ML estimates for real and hypothetical materials.

Sn13Ga2Gd6Te16S12 [P-3m1] was studied in ML-r2SCAN+rVV10, where its magnetization equals 0.004 T.
Rh2Ir3NiGa8La2 [Pnma] was studied in ML-r²SCAN, where its bare Drude plasma energy equals 3.19 eV.